| crystal | space group | system | theory | volumetric heat capacity at constant volume [MJ/(m³ K)] |
|---|---|---|---|---|
| Ba2Cu(OH)6 | P21/c | at 300 K | ML-r²SCAN | 2.33 |
| Ba2Zn2Ir2Te2O13 | C2/c | at 300 K | ML-r²SCAN | 2.32 |